# Values estimated by a neural network for possibly hypothetical materials (not calculations)

| Compound | Functional | Remark | Estimated bandgap with tail states [eV] |
|---|---|---|---|
| amorphous strontium titanium silicon tantalum oxide (Ti/(Sr+Ti+Si+Ta) = 0.27, Si/(Sr+Ti+Si+Ta) = 0.24, Ta/(Sr+Ti+Si+Ta) = 0.13) | ML-HSE06 | a learned potential made the glass | 4.7 |
| amorphous ScSnON (27.1 at.% Sc, 11.6 at.% Sn, 55.7 at.% O and 5.5 at.% N) | ML-HSE06 | a learned potential made the glass | 3.8 |